{"formula": "rhombohedral Ag1 Ge4 Pd2", "sg": "R-3m", "xc": "ML-r2SCAN", "bulk modulus [GPa]": 103}
{"formula": "orthorhombic Ba4 Ge1 Sn8", "sg": "Pmm2", "xc": "ML-r2SCAN+rVV10", "bulk modulus [GPa]": 35.6}
{"formula": "triclinic K2 Nb3 O11 Sb1", "sg": "P1", "xc": "ML-r2SCAN", "bulk modulus [GPa]": 133}
{"formula": "trigonal Rh3 Sm1 Zr2", "sg": "P-3m1", "xc": "ML-PBEsol", "bulk modulus [GPa]": 147}
{"formula": "tetragonal Cr1 Mg1 O10 Si4", "sg": "P4/ncc", "xc": "ML-r2SCAN", "bulk modulus [GPa]": 100}
{"formula": "orthorhombic Al1 Th1 V1", "sg": "Imma", "xc": "ML-r2SCAN", "bulk modulus [GPa]": 82}
{"formula": "hexagonal Ag2 Pd3 Y1", "sg": "P6/mmm", "xc": "ML-r2SCAN", "bulk modulus [GPa]": 123}
{"formula": "monoclinic Ca1 La2 O23 Ta24", "sg": "P2/m", "xc": "ML-r2SCAN", "bulk modulus [GPa]": 239}